formula, symmetry, method, remark, result
monolayer α-In2Se3 (tetrahedral In down) on Re(0001), -, ML-r2SCAN+rVV10, -, unrelaxed work of separation 3.0 J/m²
(112)-oriented BaLa2Gd2O7 surface, "C2/c, no. 15", ML-DFT (r2SCAN), -, ionization potential 4.9 eV
AgSbP2O7, "C2, no. 5", "ML-HSE06, on the structure from r2SCAN", -, electronic permittivity in HSE06 3.3
Hf2TeSe2, "Immm, no. 71", ML-r2SCAN+rVV10, -, shear modulus 41 GPa
(001)-oriented AgTi2O4 surface, "Pnma, no. 62", ML-DFT (r2SCAN), -, adsorption energy of CO by r2SCAN -0.6 eV
amorphous Mg80Si20 oxide, -, ML-r2SCAN+rVV10, a learned potential made the glass, Young's modulus 118 GPa
V18CrAs3Ir4, "Pm-3, no. 200", ML-DFT (r2SCAN), -, shear modulus 118 GPa
NpCo2Ge2, I4/mmm, ML-DFT (r2SCAN), -, bulk modulus 117 GPa
Nb2Pt3Se8, "Pbam, no. 55", ML-DFT (r2SCAN), -, shear modulus 18 GPa
K2Bi3Sb, "Fd-3m, no. 227", ML-r2SCAN+rVV10, -, plasma frequency 4.0 eV
cubic TiN (100)/tetragonal LaOF (001) Schottky contact, -, ML-r2SCAN+rVV10 with HSE06 band edges, this method failed a lab check, electron barrier 2.2 eV
amorphous SiO2/HfO2 with an oxide layer of 75% Pm and 25% In, -, ML-DFT (r2SCAN), a learned potential made the glass; this method failed a lab check; the HfO2 is largely crystalline, threshold shift -0.46 V
SrTi5O11, "P2_1/c, no. 14", ML-DFT (r2SCAN), -, hole mass 6 m_e
MnCo3Te6Mo3Se3O31, "P-1, no. 2", ML-r2SCAN+U+rVV10, -, hole mass 15 m_e
Sc2MgSnO6, "R3, no. 146", ML-hybrid DFT (HSE06), -, electronic permittivity 3.8
Y30Sc9SbN38, C2, ML-DFT (r2SCAN), without LO-TO splitting, highest zone-center phonon 618 cm-1
K2ScH3Br2, "C2/m, no. 12", ML-DFT (r2SCAN), -, electronic permittivity by r2SCAN 3.2
Na3Th3S9·6H2O, P-1, ML-r2SCAN+rVV10, -, electron effective mass 2.4 m_e
non-crystalline (ZrO2)0.632(Nb2O5)0.29(TiO2)0.077, -, ML-r2SCAN with HSE06's shift, a learned potential made the glass; this method failed a lab check, predicted Tauc gap 4.3 eV
Ge7Sn/a-BeHfO3 interface, -, ML-r2SCAN with hybrid band edges, a learned potential made the glass; this method failed a lab check, electron barrier 3.5 eV
amorphous Si78H12O10 at 2.481 g/cm³, -, ML-r2SCAN+rVV10, a learned potential made the glass, Young's modulus 116 GPa
Sb(0001) on LiTaO3(10−10) (lithium niobate structure), -, ML-r2SCAN+rVV10 with HSE06 band edges, -, electron barrier 1.8 eV
Mo (111)/1L phosphorene junction, -, ML-r2SCAN+rVV10 with HSE06 band edges, this method failed a lab check, electron barrier 0.8 eV
SeI2 (2L), -, ML-r2SCAN+rVV10, this method failed a lab check, work of separation 0.23 J/m²